In Li2Ge0.25Si1.75O5 the ML-estimated thermal expansion coefficient is 10.1 10⁻⁶/K at room temperature.

The ML-estimated coefficient of linear thermal expansion shown by Br3OV is 29 10⁻⁶/K.

Sample: TaIn13. Known ML-estimated linear expansion coefficient: 24.3 10⁻⁶/K.

Zr3N2 (P-3m1); ML-estimated linear thermal expansivity; 5.4 10⁻⁶ K⁻¹